Q: What does ML-r2SCAN+rVV10 with HSE06 band edges give for the P63/mmc LiO(11-20)/P-4m2 AlInAs2(100) [zincblende (110)] interface, fit 4?
A: The valence band lineup (LiO measured from AlInAs2) is -2.07 eV.

Task: estimate the ML-r2SCAN+rVV10 with HSE06 band edges result for the P-3m1 SrMg2Bi2(0001)/Pnma SrTa2O6(101) interface.
Answer: valence band lineup (SrMg2Bi2 measured from SrTa2O6) 4.74 eV